## amorphous zirconium aluminum silicon oxynitride (Al/(Zr+Al+Si) = 0.27, Si/(Zr+Al+Si) = 0.18, N/(N+O) = 0.49)
ML-r2SCAN+rVV10 results
remark: a learned potential made the glass
Young's modulus of elasticity: 154 GPa

## amorphous As0.27Te0.48S0.25
ML-r2SCAN+rVV10 results
remark: a learned potential made the glass
Young's modulus of elasticity: 17.9 GPa

## TiZn3Cu3Te2Se6 (Cmm2, no. 35), (001) slab
ML-r2SCAN+rVV10 results
WF: 5.84 eV

## YbZnCo2Bi2O9 (P-1, no. 2)
ML-r2SCAN+U and HSE06 results
static dielectric constant ε_0: 26.6

## Ni3S2(01-12) on an InF3(10-14) substrate, lattice match 2
ML-r2SCAN+rVV10 results
remark: this method failed a lab check
work of separation W_sep: 1.10 J m⁻²

## Sc2SnN (P63/mmc, no. 194)
ML-r2SCAN results
E_form: -1.42 eV/atom

## Au5CoBi (P4/mmm, no. 123)
ML-r2SCAN results
E_form: 0.12 eV/atom

## Sr2CaMgSe4 (P4/mmm, no. 123)
ML-HSE06 results
predicted energy band gap: 2.61 eV